These calculated values have been blurred a little, so none is exact

Formula; Space group; Case; Method; Remark; Result
bixbyite In2O3; -; Zn atom occupying an In site beside Zn in place of one In atom; approximate HSE06; -; binding energy, neutral complex from neutral partners 1.84 eV
rutile GeO2; P42/mnm; empty O lattice site with the O monovacancy as its nearest neighbour; approximate HSE06; -; energy gain upon v_O(0) + v_O(+2) → v_O–v_O(+2) 2.62 eV
silicon; -; gallium substituting for silicon paired with substitutional gallium on the silicon sublattice; approximate HSE06; -; 0/-1 thermodynamic level below the CBM 0.69 eV
Y2O3; Ia-3; Ca migration by the vacancy mechanism, bixbyite, on Y's site, paired with a vacancy of Y, charge -4; approximate r2SCAN; The guest and the vacancy have formal charges of one sign, so they may repel, and be kept together only by the definition; long-range migration barrier (in all three dimensions) 2.75 eV